Estimated by a model fitted to DFT

estimated r2SCAN+rVV10 predicts that a Rh(111)/TaB(111) stack (remark: this method has passed no lab check, and failed one on pairs that react) has a work of separation W_sep of 5.3 J m-2.
estimated r2SCAN+rVV10 gives R-3m Al4C3(0001) with a F-43m InAs(111)A overlayer a work of separation W_sep of 0.43 J m-2.
estimated r2SCAN+rVV10 gives a Ba(110)/C49-structured TiSi2(010) stack (remark: this method has passed no lab check, and failed one on pairs that react) a work of separation W_sep of 1.83 J m-2.
estimated r2SCAN+rVV10 gives P4_2/n Nb3Si(100) with an I4/mmm TiAl3(101) overlayer a work of separation W_sep of 3.75 J m-2.
estimated r2SCAN+rVV10 predicts that F-43m TiPtGe(100) with a R-3m CuRhO2(10-11) overlayer has a work of separation W_sep of 3.48 J m-2.
estimated r2SCAN+rVV10 predicts that Fd-3m SrPd2(111) with an I4/mmm NbGa3(101) overlayer has a work of separation W_sep of 2.35 J m-2.
estimated r2SCAN+rVV10 predicts that P4/nmm PrOCl(001) with a Fm-3m La(110) overlayer (remark: this method failed a lab check: work of separation) has a work of separation W_sep of 0.59 J m-2.
estimated r2SCAN+rVV10 gives P4_12_12 TeO2(100) with a C2/m CoGe(100) overlayer (remark: this method failed a lab check: work of separation) a work of separation W_sep of 1.15 J m-2.
estimated r2SCAN+rVV10 predicts that Pm-3m MgAu(111) on P6/mmm MgB2(10-11) has a work of separation W_sep of 1.76 J m-2.
estimated r2SCAN+rVV10 gives R-3m PtTe(0001) with a P6_3/mmc Ho(10-10) overlayer a work of separation W_sep of 2.26 J m-2.
estimated r2SCAN+rVV10 predicts that Im-3m Li(111) on P63/mmc Li3P(10-10) (remark: this method failed a lab check: work of separation) has a work of separation W_sep of 0.83 J m-2.
estimated r2SCAN+rVV10 gives Pnma YScO3(001) with a P-6m2 TaN(10-11) overlayer (remark: this method failed a lab check: work of separation) a work of separation W_sep of 2.53 J m-2.